ML-HSE06 predicts that a sodium-on-selenium antisite defect (NaSe) in Na2HfSe3 (P21/m) (remark: further charges may be stable) has a (+1/0) CTL above the VBM of 1.89 eV.